Ag1 Cr1 F4 (Pmn21, no. 31); ML-r2SCAN+U shifted to the HSE06 gap; long-wavelength refractive index 1.7
Ag2 Be1 Se4 Sn1 (I-4, no. 82), Al(Be), in the growth limit that most favours this defect; ML-r2SCAN+rVV10 with HSE06 band edges (remark: further charges may be stable); formation energy at the VBM for charge state +1 -0.5 eV